## non-crystalline MgO-ZrO2-HfO2-SiO2 (molar ratio 69:14:12:5)
ML-r²SCAN results
remark: a learned potential made the glass
static dielectric constant ε0: 13.5

## non-crystalline Si0.86Ba0.06B0.04Ga0.04O1.34N0.38
ML-r²SCAN results
remark: a learned potential made the glass
static dielectric constant ε0: 5.63